Every entry in this file is a machine-learned estimate of what the listed functional would return, not a calculated or measured result. Some random noise has been added.

Evaluating the minimum segregation energy (interface minus semiconductor interior, at the most favourable site) for a substitutional Ga atom at the interface that SiGe(001) forms with Eu (bcc) (remark: an idealized interface) with estimated r2SCAN gives -1.2 eV.
Q: What is the estimated r2SCAN interface segregation energy (referenced to the dopant inside the semiconductor, negative if the best interface site attracts it) for the Al-on-Si substitution at the interface between VN (rock salt) and Si(110) (remark: an idealized interface)? A: -2.0 eV.
According to estimated r2SCAN, the segregation energy (minimum dopant energy over interface sites minus its energy within the semiconductor) for substitutional In on the Ge site placed at the AuCu (relaxed from COD 9004223)-on-Ge(110) interface (remark: an idealized interface) equals -0.9 eV.
For one vanadium atom in an interstitial position where Hf meets Si(001) (remark: an idealized interface), the energy of segregation (dopant at the optimal interface site minus dopant in the semiconductor) at the estimated r2SCAN level of theory is -2.2 eV.
If estimated r2SCAN is used for the Ta_i defect at the interface that Si(001) forms with ScNi (remark: an idealized interface), the resulting interfacial segregation energy (energy at the preferred interface site, taking the semiconductor interior as zero) is -1.80 eV.
The estimated r2SCAN best-site segregation energy (interface minus semiconductor interior) for Zn on the Si sublattice at an interface site in the LaIr2 (relaxed from COD 2310884)/SiGe(001) stack (remark: an idealized interface) is -1.2 eV.
Within the estimated r2SCAN approximation, the segregation energy per atom (most stable interface position minus a position inside the semiconductor) for the C_Si substitutional defect where Eu (bcc) meets SiGe(001) (remark: an idealized interface) takes the value -1.8 eV.
In this work, the interface segregation energy (referenced to the dopant inside the semiconductor, negative if the best interface site attracts it) for one Sn atom in place of a host Si atom at the interface of Si(111) with an overlayer of Lu (hcp) (remark: an idealized interface) at the estimated r2SCAN level is about -0.7 eV.
We report the estimated r2SCAN dopant segregation energy (positive if the dopant prefers the semiconductor interior to every interface site) for an interface between IrSn2 (relaxed from COD 9009019) and SiGe(001) containing N at a site normally held by Si (remark: an idealized interface) as -1.8 eV.
The value we adopt for the estimated r2SCAN segregation energy (final minus initial energy as the dopant leaves the semiconductor interior for the best interface site) of a substitutional P atom at the junction of Cr3Si and SiGe(110) (remark: an idealized interface) is about -1.4 eV.
Estimated r2SCAN | interstitial Cr at the interface that Si(110) forms with PdCu3 (relaxed from COD 5910109) (remark: an idealized interface) | bulk-to-interface transfer energy (dopant energy at the best interface site minus that in the semiconductor) | -1.69 eV
System: the In_Si substitutional defect at the boundary between Si(111) and a film of ScNi2Ga (remark: an idealized interface); functional: estimated r2SCAN; segregation energy: -1.8 eV.
In the estimated r2SCAN description of a single Ti interstitial at the Ge(001) face beneath a layer of WSi2 (remark: an idealized interface), the interfacial segregation energy is -2.9 eV.
Note on substitutional Zn on the Si site at the interface that Si(111) forms with TaRu (remark: an idealized interface): dopant segregation energy (positive if the dopant prefers the semiconductor interior to every interface site) with estimated r2SCAN is -1.9 eV.
